Values estimated by a neural network for materials that may not exist

| Crystal | Symmetry | Case | Functional | Remark | Result |
|---|---|---|---|---|---|
| Zr2PtAg | Amm2 | - | ML-r2SCAN | - | shear modulus 39.8 GPa |
| amorphous indium silicon zinc oxide (Si/(In+Si+Zn) = 0.27, Zn/(In+Si+Zn) = 0.12) | - | - | ML-r2SCAN with HSE06's shift | a learned potential made the glass; this method failed a lab check | estimated optical band gap E_g from the Tauc plot 2.83 eV |
| Mn3Br7F | Cm | - | ML-HSE06 | - | estimated E_gap 0.09 eV |
| Ga₂Ti₆N | I4/mmm, No. 139 | (112) slab | ML-RPBE | - | sulfur adsorption energy calculated with the RPBE functional -3.39 eV |
| SnTi₃Si | Cmcm, No. 63 | Sn–Ti antisite pair, charge: 0 | ML-r2SCAN | - | energy cost of swapping two nearby atoms 2.81 eV |
| CuAu(101)/NaTaO₃(120) (orthorhombic perovskite structure) interface | - | - | ML-r2SCAN+rVV10 with HSE06 band edges | - | n-type SBH 0.38 eV |
| Zn₉Cu₆S₂ | P-4m2, No. 115 | - | ML-HSE06 | - | estimated E_gap 0.00 eV |
| Ni₁₂B₃P | I-4, No. 82 | - | ML-r2SCAN | - | E_form -0.25 eV/atom |
| PdCu₃(100)/ZnO(11-20) contact | - | - | ML-r2SCAN+rVV10 with HSE06 band edges | this method failed a lab check | n-type SBH 0.31 eV |
| TmKO₂ | R-3m, No. 166 | - | ML-r2SCAN and r2SCAN+rVV10 | - | static dielectric constant κ 12.5 |
| amorphous TiSiAlON (19.7 at.% Ti, 9.7 at.% Si, 9.3 at.% Al, 38.6 at.% O and 22.7 at.% N) | - | - | ML-r2SCAN | a learned potential made the glass | estimated electronic band gap taking tail states into account 2.01 eV |
| Ti4Pd3 | I4/mmm | (110) surface | ML-PBEsol | - | work function Φ 4.18 eV |
| Ca2NF | Fd-3m | Li on Ca's site | ML-HSE06 | further charges may be stable | (0/-1) acceptor level above the valence band 0.69 eV |
| InAlB₃Sb₂P₃ | P2₁/c, No. 14 | antimony on the indium site (SbIn) | ML-DD-RSH-CAM | further charges may be stable | (+1/0) donor level above the valence band 0.68 eV |
| BTaO4 | I41/amd | C on B's site, in the growth that favours it most | ML-r2SCAN with HSE06 band edges | further charges may be stable | ΔH_f (E_F = E_VBM + E_g/2) 1.47 eV |
| Ti₂Ir₆SrCd₇O₂₄ | R3, No. 146 | - | ML-HSE06 | - | E_form -1.35 eV/atom |